Values estimated by a neural network for possibly hypothetical materials (not calculations):

[ML-DFT-r2SCAN] ordered Mg0.6Zn0.4O [R-3m, rhombohedral]: r2SCAN band gap before spin-orbit correction = 3.5 eV
[ML-DFT-r2SCAN] KRb2Li3Ag6Cl12 [Cm]: r2SCAN band gap before spin-orbit correction = 2.4 eV
[ML-DFT-r2SCAN] rubidium periodate [F-43m, cubic]: r2SCAN band gap before spin-orbit correction = 3.2 eV
[ML-DFT-r2SCAN] LiHf2N3 [Cmc21, orthorhombic]: r2SCAN band gap before spin-orbit correction = 1.8 eV
[ML-DFT-r2SCAN] RbMg4Sb2As [P4/mmm]: r2SCAN band gap before spin-orbit correction = 1.2 eV
[ML-DFT-r2SCAN] Na3TlV2O8 [P-3m1]: r2SCAN band gap before spin-orbit correction = 2.9 eV
[ML-DFT-r2SCAN] Cs5Pb3ClF10 [P4/nmm, tetragonal]: r2SCAN band gap before spin-orbit correction = 3.5 eV
[ML-DFT-r2SCAN] CaLu2F8 [C2/m]: r2SCAN band gap before spin-orbit correction = 7.8 eV
[ML-DFT-r2SCAN] Sr3La2Ti2Nb2O15 [P-3m1]: r2SCAN band gap before spin-orbit correction = 2.8 eV
[ML-DFT-r2SCAN] Y4FeSiO8N [P21/c, monoclinic]: r2SCAN band gap before spin-orbit correction = 1.9 eV
[ML-DFT-r2SCAN] Rb4CaCd3F12 [Im-3m, cubic]: r2SCAN band gap before spin-orbit correction = 4.5 eV
[ML-DFT-r2SCAN] NaCd4Fe2AgS8 [P-4]: r2SCAN band gap before spin-orbit correction = 1.0 eV
[ML-DFT-r2SCAN] MnAuScSe3 [P21/m, monoclinic]: r2SCAN band gap before spin-orbit correction = 0.6 eV
[ML-DFT-r2SCAN] ordered Sr0.75Ba0.25S [Cccm, orthorhombic]: r2SCAN band gap before spin-orbit correction = 2.7 eV
[ML-DFT-r2SCAN] HfVO3 [C2/c]: r2SCAN band gap before spin-orbit correction = 1.6 eV
[ML-DFT-r2SCAN] yttrium titanium tantalate [P-31c, trigonal]: r2SCAN band gap before spin-orbit correction = 3.9 eV
[ML-DFT-r2SCAN] OSe [P42/m, tetragonal]: r2SCAN band gap before spin-orbit correction = 1.8 eV
[ML-DFT-r2SCAN] Cu2TiS3 [C2/m, monoclinic]: r2SCAN band gap before spin-orbit correction = 0.4 eV
[ML-DFT-r2SCAN] CaSnS3 [C2/m, monoclinic]: r2SCAN band gap before spin-orbit correction = 1.5 eV
[ML-DFT-r2SCAN] RbPSnBr6 [P312, trigonal]: r2SCAN band gap before spin-orbit correction = 2.3 eV
[ML-DFT-r2SCAN] C13H13CrFYO6 [P-1, triclinic]: r2SCAN band gap before spin-orbit correction = 2.5 eV
[ML-DFT-r2SCAN] Cs2PrBiS4 [P2/m] (remark: 4f levels left out): r2SCAN band gap before spin-orbit correction = 2.1 eV
[ML-DFT-r2SCAN] CuIn3P2S2 [P-4m2, tetragonal]: r2SCAN band gap before spin-orbit correction = 0.3 eV
[ML-DFT-r2SCAN] HgZrI2 [R3m, rhombohedral]: r2SCAN band gap before spin-orbit correction = 0.6 eV